# Properties predicted by machine learning for materials that may not exist (not calculations)

Lu6ScTlSi2W3O25 (P4mm, tetragonal); ML-DFT-r2SCAN; largest shear d: 9 pC/N